Machine-learning estimates for real and hypothetical materials (not calculations).

* (10-11)-oriented ZrTiCrTc$_{2}$Mo surface (R-3, no. 148): ML-DFT (r2SCAN) work function Φ 3.56 eV
* α-elemental chromium, dilute Os solute: ML-DFT (r2SCAN) solution enthalpy referenced to the pure solute element 0.50 eV